# Approximate values from a learned model for materials that may not exist (not calculations)

| formula | theory | remark | work of separation [J/m2] |
|---|---|---|---|
| RbAu(110) [Pm$\bar{3}$m]/HfO$_2$(111) [Fm$\bar{3}$m] | ML-r2SCAN+rVV10 | this method failed a lab check | 0.54 |
| LaOF(100) [P4/nmm]/Na$_2$S(111) [Fm$\bar{3}$m] | ML-r2SCAN+rVV10 | this method failed a lab check | 0.75 |
| Fm-3m PbSe(100) on P-1 Fe3Al2Si3(001) | ML-r2SCAN+rVV10 | this method failed a lab check | 1.63 |
| GaF$_3$(01$\bar{1}$2) [R$\bar{3}$c]/InPO$_4$(011) [Cmcm], fit 2 | ML-r2SCAN+rVV10 | this method failed a lab check | 1.29 |
| TiAl(001) [P4/mmm]/Sr$_2$TiO$_4$(001) [I4/mmm] | ML-r2SCAN+rVV10 | this method failed a lab check | 1.85 |
| Pd$_3$Sn(100) [Pm$\bar{3}$m]/CdZnTe$_2$(112) [P$\bar{4}$m2] [zincblende (110)] | ML-r2SCAN+rVV10 | this method failed a lab check | 1.80 |
| Nb$_2$Se$_9$(001) [P$\bar{1}$]/GaSe(0001) [P6$_3$/mmc] | ML-r2SCAN+rVV10 | this method failed a lab check | 0.19 |
| CoSi(100) [P2$_1$3]/ZnAs(100) [Pbca] | ML-r2SCAN+rVV10 | this method failed a lab check | 1.55 |
| MoP(10$\bar{1}$1) [P$\bar{6}$m2]/Ba$_2$HfS$_4$(001) [I4/mmm], fit 2 | ML-r2SCAN+rVV10 | this method failed a lab check | 1.20 |
| Zr(0001) [P6$_3$/mmc]/TiN(100) [Fm$\bar{3}$m] | ML-r2SCAN+rVV10 | this method failed a lab check | 2.98 |
| NbO(100) [Pm$\bar{3}$m]/Ru(10$\bar{1}$0) [P6$_3$/mmc], fit 3 | ML-r2SCAN+rVV10 | this method failed a lab check | 5.20 |
| Xe(100) [Fm$\bar{3}$m]/Zn$_2$V$_2$O$_7$(110) [C2/m], fit 2 | ML-r2SCAN+rVV10 | this method failed a lab check | 0.15 |
| PtCoO$_2$(01$\bar{1}$2) [R$\bar{3}$m]/AlGa$_3$N$_4$(010) [Cm] [wurtzite (11-20)] | ML-r2SCAN+rVV10 | this method failed a lab check | 1.79 |
| BaHfN$_2$(001) [P4/nmm]/Si(110) [Fd$\bar{3}$m], fit 2 | ML-r2SCAN+rVV10 | this method failed a lab check | 0.69 |
| Pmn21 Te2SO7(010) on P-3m1 HfS2(0001) | ML-r2SCAN+rVV10 | this method failed a lab check | 0.14 |
| RbMnF$_3$(100) [Pm$\bar{3}$m]/CdS(100) [F$\bar{4}$3m], fit 2 | ML-r2SCAN+rVV10 | this method failed a lab check | 0.81 |
| P41212 TeO2(110) on Fm-3m Au(111) | ML-r2SCAN+rVV10 | this method failed a lab check | 0.63 |
| NaCl(110) [Fm$\bar{3}$m]/HfGeO$_4$(101) [I4$_1$/amd] | ML-r2SCAN+rVV10 | this method failed a lab check | 0.94 |
| SrMg$_2$Sb$_2$(0001) [P$\bar{3}$m1]/Ca$_3$WO$_6$(001) [P2$_1$/c] | ML-r2SCAN+rVV10 | this method failed a lab check | 1.30 |
| ScPt(110) [Pm$\bar{3}$m]/YCoO$_3$(001) [Pnma] | ML-r2SCAN+rVV10 | this method failed a lab check | 3.54 |
| BAs(110) [F$\bar{4}$3m]/Cu$_2$ZnSiS$_4$(010) [Pmn2$_1$] | ML-r2SCAN+rVV10 | this method failed a lab check | 0.53 |
| NaCl(110) [Fm$\bar{3}$m]/SrPd$_2$(111) [Fd$\bar{3}$m] | ML-r2SCAN+rVV10 | this method failed a lab check | 0.85 |
| V$_2$AlC(0001) [P6$_3$/mmc]/LaCuOSe(101) [P4/nmm] | ML-r2SCAN+rVV10 | this method failed a lab check | 2.29 |
| Bi$_2$Te$_3$(0001) [R$\bar{3}$m]/SrSe(100) [Fm$\bar{3}$m] | ML-r2SCAN+rVV10 | this method failed a lab check | 0.33 |
| P63mc KSnAs(10-10) on R-3m Sr2NBr(10-14) | ML-r2SCAN+rVV10 | this method failed a lab check | 0.58 |
| NbN(10$\bar{1}$0) [P$\bar{6}$m2]/HfO$_2$(10$\bar{1}$) [P2$_1$/c] | ML-r2SCAN+rVV10 | this method failed a lab check | 1.30 |
| F-43m ZnS(110) on Pnma ZrGe(001) | ML-r2SCAN+rVV10 | this method failed a lab check | 1.12 |
| TiTe$_2$(0001) [P$\bar{3}$m1]/LaMg$_2$(111) [Fd$\bar{3}$m] | ML-r2SCAN+rVV10 | this method failed a lab check | 1.58 |
| P63/mmc GaS(0001) on I-4 Cu2ZnGeTe4(100) | ML-r2SCAN+rVV10 | this method failed a lab check | 0.14 |
| Fm-3m TiN(100) on P42/mnm SnO2(100) | ML-r2SCAN+rVV10 | this method failed a lab check | 2.06 |
| Bi$_2$Ru$_2$O$_7$(111) [Fd$\bar{3}$m]/CaSnO$_3$(0001) [R$\bar{3}$] | ML-r2SCAN+rVV10 | this method failed a lab check | 1.16 |
| Y$_2$BiO$_2$(103) [I4/mmm]/OsAs$_2$(001) [Pnnm] | ML-r2SCAN+rVV10 | this method failed a lab check | 1.57 |